{"formula": "CuPuBr6 (copper plutonium bromide)", "sg": "C2/m, No. 12", "xc": "ML-r²SCAN+rVV10 shifted to the HSE06 gap", "index of refraction n for 589 nm light": 2.4}
{"formula": "Na2Cu2ThSe4 (sodium copper thorium selenide)", "sg": "P-1, No. 2", "xc": "ML-r²SCAN shifted to the HSE06 gap", "index of refraction n for 589 nm light": 2.9}
{"formula": "Nd2O7Si2", "sg": "P2_1/c, No. 14", "xc": "ML-r²SCAN shifted to the HSE06 gap", "index of refraction n for 589 nm light": 1.8}
{"formula": "BrCd3I2P", "sg": "Pm, No. 6", "xc": "ML-r²SCAN+rVV10 shifted to the HSE06 gap", "index of refraction n for 589 nm light": 2.5}
{"formula": "FeC6O4N8H4", "sg": "P-1, No. 2", "xc": "ML-r²SCAN+rVV10 shifted to the HSE06 gap", "index of refraction n for 589 nm light": 1.9}
{"formula": "H18C16N2O9", "sg": "P2_1, No. 4", "xc": "ML-r²SCAN+rVV10 shifted to the HSE06 gap", "index of refraction n for 589 nm light": 1.7}
{"formula": "Br24NbSSe7Ta7", "sg": "P2/c, No. 13", "xc": "ML-r²SCAN+rVV10 shifted to the HSE06 gap", "index of refraction n for 589 nm light": 2.6}
{"formula": "K5AgCl6", "sg": "C2/m", "xc": "ML-r²SCAN shifted to the HSE06 gap with spin–orbit coupling", "index of refraction n for 589 nm light": 1.6}